Estimates for ideal, clean interfaces

We ran estimated r2SCAN+rVV10 on Fm-3m YN(100) on P-3m1 SrZn2P2(0001) and found that its W$_{sep}$ is 1.43 J/m2.